Machine-learning estimates, not calculations

diamond cubic Si (space group Fd-3m), one Mn atom in an interstitial position as a nearest neighbour of interstitial C / ML-HSE06 / binding energy when E_F lies at the conduction band's bottom 2.23 eV
α-Al2O3 (space group R-3c), C_Al-Mo_Al complex / ML-estimated HSE06 / binding energy (positive if they attract) (C_Al(+1) + Mo_Al(0) → C_Al–Mo_Al(+1)) 1.05 eV